Machine-learning estimates, not calculations

Within ML-hybrid DFT (HSE06), Sn on Zn's site next to interstitial Cu in wurtzite ZnO [P63mc] (remark: shallow levels aren't counted) is found to have a (3+/+) thermodynamic transition level above the valence band edge of 1.85 eV.
The Li-Se pair (Li_Ga–Se_O) in monoclinic Ga2O3 was studied in ML-predicted hybrid DFT (HSE06) (remark: shallow levels aren't counted), where its (0/2-) thermodynamic transition level above the valence band edge equals 2.62 eV.
Within ML-hybrid DFT (HSE06), the Ba-Sn pair (Ba_Al–Sn_Al) in AlN (remark: shallow levels aren't counted) is found to have a (2+/+) thermodynamic transition level above the valence band edge of 0.63 eV.
Substitutional Ag next to substitutional vanadium in Si was studied in surrogate hybrid DFT (HSE06) (remark: shallow levels aren't counted), where its (+/0) thermodynamic transition level above the valence band edge equals 0.18 eV.